# Machine-learning estimates for real and hypothetical materials (not first-principles results)

ScPt5Al (Cmmm)
functional: ML-r2SCAN meta-GGA
predicted VBM–CBM gap: 0.00 eV